However they are worded, all statements below give machine-learned estimates of the named method's results, not calculations or measurements. Some random noise has been added.

Within the ML-estimated HSE06 approximation, the binding energy (positive = bound) for neutral defects for P on Si's site next to interstitial W in zinc-blende SiGe (F-43m, an ordered alloy) takes the value 0.5 eV.
Property: neutral-pair binding energy; system: P on the Mo sublattice and an extra Pt atom on the monolayer side by side in ML MoS$_2$; ML-estimated HSE06 value: 3.9 eV.
With exchange and correlation described by ML-estimated r2SCAN, the segregation energy for an interface between WGe$_2$ (MoSi2 type) and Si (100) containing the W interstitial (remark: an idealized interface) is about -2.5 eV.
With exchange and correlation described by ML-estimated HSE06, the complex binding energy (neutral defects, energy released on pairing) for As substituting for Be neighboring a vacant O site in bromellite (BeO) is 3.2 eV.
The separation energy per unit area (after relaxation, impurity kept on the side that minimizes the energy) that ML-estimated r2SCAN assigns to NiSi (011) (MnP type) coated with Pb (001), with S at a dose of 4.0e14 cm^-2 at the boundary (remark: not checked against measurements) is about 0.6 J/m2.
System: N on Si's site next to interstitial Na in diamond cubic Si (Fd-3m); functional: ML-estimated HSE06; binding energy E_b (neutral pair from neutral constituents, energy released on pairing): 1.6 eV.
Checked the ML-estimated HSE06 Eb (positive = bound) for neutral pair from neutral constituents for H on O's site next to interstitial Mn in Si2N2O (Cmc21) and got 3.3 eV.
This section concerns an extra N atom between lattice sites at the interface between TiN (rock salt) and Si (111) (remark: an idealized interface), whose interface segregation energy in ML-estimated r2SCAN is -2.05 eV.
ML-estimated r2SCAN+rVV10 predicts the work of separation after relaxation for the CuPd (110)/YF$_3$ (001) (β-YF3 type) junction incorporating 9.2e14 atoms/cm² of Mg (remark: this method failed a lab check: a work of adhesion's change between two substrates) to be 1.1 J/m2.
For an interface between TiAl$_3$ and Si (100) containing Al substituting for Si (remark: an idealized interface), the ML-estimated r2SCAN minimum segregation energy (interface minus semiconductor interior, at the most favourable site) is -1.36 eV.
The predicted binding energy (positive if they attract) (between neutral defects) for an As–Cd defect pair (AsSi–CdGe) in zinc blende Si₀.₅Ge₀.₅ (ordered arrangement of the alloy atoms), using ML-estimated HSE06, is about 1.7 eV.
The ML-estimated r2SCAN value of the minimum segregation energy (interface minus semiconductor interior, at the most favourable site) for As substituting for Si where TiN meets Si (110) (remark: an idealized interface) is -1.2 eV.
The short answer is that the ML-estimated HSE06 binding energy (positive if they attract) (between neutral defects) for Clᵢ-Tiᵢ in rutile TiO₂ (#136) is 3.19 eV.
Evaluating the segregation energy (negative when the best interface site is more stable than a site inside the semiconductor) for Bi occupying one Si site placed at the CuTe-on-Si (100) interface (remark: an idealized interface) with ML-estimated r2SCAN gives -1.6 eV.
For the Re (0001)/La$_2$SiO$_5$ (-101) (X1 oxyorthosilicate type) interface with a sheet density of 2.8e14 S atoms per cm² (remark: this method failed a lab check: a work of adhesion's change between two substrates), ML-estimated r2SCAN+rVV10 gives the work of separation (relaxed, with the impurity staying on whichever surface gives the lower energy) as 1.0 J/m2.
Here the E_b for neutral pair from neutral constituents (positive if bound) for the F–N complex (F_{Ge}–Nᵢ) in zinc blende SiGe (an ordered alloy) is given by ML-estimated HSE06 as 3.71 eV.
The ML-estimated r2SCAN value of the work of adhesion (energy per area to part the interface into relaxed surfaces, leaving the impurity where the energy is lower) for the Bi (0001)/NiSi (210) (MnP type) interface with O at an areal density of 2.1 nm^-2 (remark: not checked against measurements) is about 0.8 J/m2.
